Within ML-r2SCAN+rVV10, the In(101)/rock salt-type HfN(001) interface (remark: this method failed a lab check) is found to have a work of separation of 1.69 J/m2. Within ML-r2SCAN with HSE06 band edges, MoNi4 on 4H-SiC(000-1) (remark: this method failed a lab check) is found to have an electron Schottky barrier of 1.32 eV.